ML-r²SCAN gives amorphous Y58Co20B22 (remark: a learned potential made the glass) a formation energy of -0.05 eV/atom. ML-r²SCAN predicts that Co85Fe8Ta2P5 metallic glass (remark: a learned potential made the glass) has a formation energy of 0.05 eV/atom. ML-r²SCAN+rVV10 gives a-(MgO)0.604(Ga2O3)0.151(In2O3)0.107(WO3)0.138 (remark: a learned potential made the glass) a formation energy of -2.38 eV/atom. ML-r²SCAN+rVV10 gives a-Bi77Ti17H6 (2.348 g/cc) (remark: a learned potential made the glass) a formation energy of 0.03 eV/atom.